Estimated by a model fitted to DFT

{"compound": "α-Al2O3", "space_group": "R-3c", "system": "Ba on Al's site next to Te on O's site", "method": "surrogate HSE06", "remark": "shallow levels aren't counted", "transition level above valence band (0/-1) [eV]": 3}
{"compound": "wurtzite AlN", "system": "O–Sn defect pair (O_N–Sn_Al)", "method": "ML-HSE06", "remark": "shallow levels aren't counted", "transition level above valence band (0/-2) [eV]": 5.26}
{"compound": "monoclinic ZrO2", "system": "Ga–Cl defect pair (Ga_Zr–Cl_i)", "method": "ML-predicted HSE06", "remark": "shallow levels aren't counted", "transition level above valence band (-1/-2) [eV]": 3.91}
{"compound": "A-La2O3", "system": "Ag–Zr defect pair (Ag_La–Zr_La)", "method": "ML-estimated HSE06", "remark": "shallow levels aren't counted", "transition level above valence band (-1/-3) [eV]": 4.95}
{"compound": "monoclinic HfO2", "space_group": "P2_1/c, #14", "system": "Al–B defect pair (Al_Hf–B_Hf)", "method": "estimated HSE06", "remark": "shallow levels aren't counted", "transition level above valence band (0/-2) [eV]": 1.51}
{"compound": "c-Si", "system": "Bi–Cr defect pair (Bi_Si–Cr_i)", "method": "ML-estimated HSE06", "remark": "shallow levels aren't counted", "transition level above valence band (+2/+1) [eV]": 0.53}
{"compound": "low quartz (SiO2)", "system": "O–Cu defect pair (O_Si–Cu_i)", "method": "ML-HSE06", "remark": "shallow levels aren't counted", "transition level above valence band (+1/0) [eV]": 2.94}
{"compound": "ordered Hf0.5Zr0.5O2", "space_group": "Pc, #7", "system": "Li–Be defect pair (Li_Hf–Be_i), alloy with ordered site occupancy", "method": "ML-predicted HSE06", "remark": "shallow levels aren't counted", "transition level above valence band (+2/+1) [eV]": 0.68}
{"compound": "2H-WSe2", "system": "Al–La defect pair (Al_W–La_W)", "method": "surrogate HSE06", "remark": "shallow levels aren't counted", "transition level above valence band (+1/0) [eV]": 0.06}
{"compound": "wurtzite GaN", "space_group": "P6_3mc, #186", "system": "Ga–N defect pair (Ga_i–N_i)", "method": "ML-predicted HSE06", "remark": "shallow levels aren't counted", "transition level above valence band (+3/+2) [eV]": 0.34}
{"compound": "C", "space_group": "Fd-3m", "system": "La on C's site next to Sn on C's site", "method": "estimated HSE06", "remark": "shallow levels aren't counted", "transition level above valence band (+1/0) [eV]": 3.46}
{"compound": "beta-Si3N4", "system": "Ge–Sr defect pair (Ge_Si–Sr_Si)", "method": "estimated HSE06", "remark": "shallow levels aren't counted", "transition level above valence band (+1/0) [eV]": 0.6}